{"formula": "As2P", "sg": "P1", "xc": "ML-r²SCAN", "electronic permittivity by r2SCAN": 11.9}